Machine-learning estimates, not calculations

## cubic ZrMo2(111) covered by MAX-phase Ti2AlN(0001)
ML-r²SCAN+rVV10 results
work of separation per unit area: 5.2 J m⁻²

## monoclinic ZrTe3(10-1) covered by orthorhombic Pd3B(001)
ML-r²SCAN+rVV10 results
work of separation per unit area: 1.6 J m⁻²

## I4/mmm WSi2(101) on I4/mmm Dy2O2Te(101)
ML-r²SCAN+rVV10 results
remark: this method failed a lab check: work of separation
work of separation per unit area: 1.2 J m⁻²

## rhombohedral RbLuSe2(10-14) covered by rhombohedral CaCO3(10-11)
ML-r²SCAN+rVV10 results
work of separation per unit area: 0.6 J m⁻²

## tetragonal Hf5Te4(110) covered by orthorhombic Ag3Sn(001)
ML-r²SCAN+rVV10 results
work of separation per unit area: 1.1 J m⁻²

## monoclinic Ga2O3(100) covered by tetragonal TiAlN2(110) [rock salt (100)]
ML-r²SCAN+rVV10 results
remark: this method failed a lab check: work of separation
work of separation per unit area: 2.9 J m⁻²

## tetragonal ZrAl3(001) covered by fcc Pd(100)
ML-r²SCAN+rVV10 results
work of separation per unit area: 5.9 J m⁻²

## α-BaCu2S2(001) covered by cubic FeRh(110)
ML-r²SCAN+rVV10 results
remark: this method failed a lab check: work of separation
work of separation per unit area: 2.5 J m⁻²

## Fm-3m Pt(100) on P41212 MgAs4(101)
ML-r²SCAN+rVV10 results
remark: this method failed a lab check: work of separation
work of separation per unit area: 2.7 J m⁻²

## Ga(010) on SrVO3(110) (cubic perovskite structure)
ML-r²SCAN+rVV10 results
remark: this method has passed no lab check, and failed one on pairs that react
interface separation energy: 1 J m⁻²

## cubic Ni3Ge(111) covered by hexagonal NbB2(10-11)
ML-r²SCAN+rVV10 results
work of separation per unit area: 3.6 J m⁻²

## hcp Os(10-11) covered by face-centered cubic Ag(100)
ML-r²SCAN+rVV10 results
work of separation per unit area: 3.2 J m⁻²